ML-r²SCAN with HSE06 band edges gives La incorporated on the Zr sublattice in monoclinic zirconia (#14) (remark: further charges may be stable) a charge-state transition level (+/0) referenced to the VBM of 0.52 eV. ML-r²SCAN predicts that orthorhombic CuFeGeNi4Pt (#69) has a Drude plasma energy ħΩ_p of 4.27 eV. ML-r²SCAN predicts that TiCr2 on top of β-Ga2O3(-201) has an interfacial energy γ of -2.54 J m⁻². ML-r²SCAN predicts that glassy Nb35Ge45Se20 (remark: a learned potential made the glass) has a low-frequency dielectric constant of 19.4. ML-r²SCAN, quasi-harmonic to first order gives monoclinic N5Nb2ScZn (#8) a r2SCAN-calculated average linear thermal expansivity at room temperature of 6.4 ×10⁻⁶ K⁻¹. ML-r²SCAN+rVV10 gives the monolayer ZrSe2/TiS2 interface a Wad (unrelaxed) of 0.24 J m⁻². ML-r²SCAN predicts that a neutral S vacancy in La6SeS5 (C2/m) (S-rich) has an E_f of 5.12 eV. ML-r²SCAN+rVV10 gives R-3 ZnPtF6(11-20) covered by Fm-3m LiBr(100) (remark: this method failed a lab check) an ideal work of separation of 0.48 J m⁻². ML-r²SCAN+rVV10 gives the (110) surface of Ge14Bi9As7O45 (F-43m) a VBM depth below vacuum of 5.70 eV. ML-r²SCAN predicts that the (010) surface of Tl2Ni(SO4)2·6H2O (P21/c) (from the bulk band edges) has a VBM depth below vacuum of 6.56 eV. ML-r²SCAN with HSE06 band edges predicts that MoNi4 on top of SiGe(100) (remark: this method failed a lab check) has an electron barrier height of 0.70 eV. ML-r²SCAN gives cubic AgHf2Zn14 (#221) a formation enthalpy of -0.13 eV per atom.